Estimated by a model fitted to DFT

## P4mm BaTiO3(110) on P-4m2 AlInP2(112) [zincblende (110)]
ML-predicted r2SCAN+rVV10 results
ideal work of separation: 1.51 J/m²

## trigonal SiTe₂(101̄0) grown on trigonal MgI₂(011̄1)
ML-predicted r2SCAN+rVV10 results
remark: this method failed a lab check: work of separation
ideal work of separation: 0.16 J/m²

## rhombohedral Bi(011̄2) grown on cubic antiperovskite Ca₃PN(110)
ML-predicted r2SCAN+rVV10 results
remark: this method failed a lab check: work of separation
ideal work of separation: 0.7 J/m²

## C15 NdMg₂(100) grown on cubic BaO(100)
ML-predicted r2SCAN+rVV10 results
remark: this method failed a lab check: work of separation
ideal work of separation: 1.08 J/m²

## lithiophosphate-structured Li₃PO₄(010) covered by Pd(111)
ML-predicted r2SCAN+rVV10 results
remark: this method failed a lab check: a work of adhesion's change between two substrates
ideal work of separation: 0.75 J/m²

## orthorhombic CoGe₂(110) grown on tetragonal InPS₄(100)
ML-predicted r2SCAN+rVV10 results
remark: this method failed a lab check: work of separation
ideal work of separation: 1.12 J/m²

## rock-salt InTe(111) grown on D03 LaMg₃(110)
ML-predicted r2SCAN+rVV10 results
ideal work of separation: 1.51 J/m²

## I4/mcm Nb5Si3(101) on P63/mmc V2GaC(0001)
ML-predicted r2SCAN+rVV10 results
ideal work of separation: 4.65 J/m²

## β-W(110) grown on cubic Cs₂TeCl₆(110)
ML-predicted r2SCAN+rVV10 results
remark: this method failed a lab check: work of separation
ideal work of separation: 2.07 J/m²

## CsCl-type YbPd(110) grown on fcc Al(111)
ML-predicted r2SCAN+rVV10 results
ideal work of separation: 2.3 J/m²

## I41/amd LuVO4(100) on Cmcm InI(001)
ML-predicted r2SCAN+rVV10 results
ideal work of separation: 0.58 J/m²

## tetragonal Pd₄S(001) grown on C15 ZrW₂(110)
ML-predicted r2SCAN+rVV10 results
ideal work of separation: 5.36 J/m²

## Si-terminated 312 MAX-structured Ti₃SiC₂(0001) covered by CoAl(110)
ML-predicted r2SCAN+rVV10 results
remark: this method has passed no lab check, and failed one on pairs that react
ideal work of separation: 3.77 J/m²

## rock-salt ThP(100) grown on fcc Pt(110)
ML-predicted r2SCAN+rVV10 results
ideal work of separation: 4.42 J/m²

## hexagonal Pt₂B(0001) grown on cubic BaMoO₃(110)
ML-predicted r2SCAN+rVV10 results
ideal work of separation: 1.44 J/m²

## L12 ScRh₃(100) grown on monoclinic Ta₂O₅(110)
ML-predicted r2SCAN+rVV10 results
remark: this method failed a lab check: work of separation
ideal work of separation: 1.94 J/m²